Surrogate-model predictions

crystal  method  remark  ideal work of separation [J/m2]
body-centered tetragonal In(110) on tetragonal Bi2O2Se(103)  ML-predicted r2SCAN+rVV10  this method failed a lab check: work of separation  0.6